Machine-learning estimates, not calculations

Crystal & Functional & Remark & Separation work [J m⁻²] \\
\hline
YMg (111) [Pm-3m] deposited on Ho (0001) [P6_3/mmc] & ML-predicted r²SCAN+rVV10 & - & 2.19 \\
Fe (100) [Im-3m] deposited on TiNiSn (100) [F-43m] & ML-predicted r²SCAN+rVV10 & this method failed a lab check: work of separation & 3.15 \\
R-3m Ti5Al2C3(0001) on Cmcm ScGe(010) & ML-predicted r²SCAN+rVV10 & - & 2.87 \\
MgTe (10-10) [P6_3mc] deposited on SnTe (111) [Fm-3m] & ML-predicted r²SCAN+rVV10 & - & 0.53 \\
AgLaOS (001) [P4/nmm] deposited on CuAlO2 (10-10) [P6_3/mmc] & ML-predicted r²SCAN+rVV10 & - & 0.73 \\
Im-3m Fe(110) on I-42d ZnGeAs2(100) & ML-predicted r²SCAN+rVV10 & this method failed a lab check: work of separation & 2.56 \\
SrBi2Ta2O9 (110) [Cmc2_1] deposited on CuGaSe2 (101) [I-42d] & ML-predicted r²SCAN+rVV10 & - & 0.9 \\
ZnSe (100) [F-43m] deposited on LaInO3 (100) [Pnma] & ML-predicted r²SCAN+rVV10 & - & 0.87 \\